compound & space group & method & remark & result \\
\hline
Ag₄Bi₂Mg₃Sb₉Si₆ (0 0 1) & P2/m, no. 10 & ML-DFT-r2SCAN & - & work function 4.55 eV \\
NiAl(110)/1L-antimonene & - & ML-r2SCAN+rVV10 & - & unrelaxed W_sep 1.08 J/m2 \\
TiAlN₂(001) [rock salt (100)]/FeP₂(010), lattice match 2 & - & ML-r2SCAN+rVV10 & this method failed a lab check & interfacial work of separation 2.07 J/m2 \\
Ag₃Sn(001)/NiAs(101̄1), lattice match 3 & - & ML-r2SCAN+rVV10 & this method failed a lab check & interfacial work of separation 1.84 J/m2 \\